Estimates, from a fitted model

Columns: ML-estimated thermal conductivity [W/(m K)]; ML-estimated Debye characteristic temperature [K]; ML-estimated formation energy [eV/atom]
Pnma CaY2S4: 2.35 324 -2.40
Sb0.22As0.78: 1.90 243 -0.03
Ho2MnPdO6: 2.67 411 -2.71
CaH2Ir2O6: 3.43 363 -1.39
KSn2As3: 2.03 194 -0.29
Sc0.22Yb1.78Si2O7: 4.15 502 -3.49
Li5InSe4: 2.84 273 -1.24
BaS4O2: 1.31 211 -1.34
BaEu2Sb2: 1.54 182 -1.30
AlInO3: 13.7 605 -2.68
Sm4Ho2Ir2O13: 2.51 377 -3.00
Cs3AgSe2: 0.61 105 -1.09
K3.6Rb0.4Zr3Se15: 0.97 186 -1.12
Ta5Al2Sb6: 6.7 282 -0.27
Ce3HfBi5: 3.02 164 -0.88
Fd-3m Ge0.81Sn0.19: 8.4 313 0.01